| compound | space group | method | result |
|---|---|---|---|
| NiGa<sub>3</sub> | No. 136 | ML-r2SCAN | net magnetic moment μ 0.000 Bohr magnetons per atom |
| SrCaYbCS2O2 | P21 | ML-r2SCAN | polaronic binding energy of a hole 267 meV |